Machine-learning estimates, not calculations

surrogate r2SCAN+rVV10 predicts that a fcc Co(111)/tetragonal TiH2(101) junction has a W_sep of 3.46 J/m2. surrogate r2SCAN+rVV10 gives Sr(111) on Mo-ended SrMoO3(001) (cubic perovskite structure) (remark: this method has passed no lab check, and failed one on pairs that react) a W_sep of 1.84 J/m2.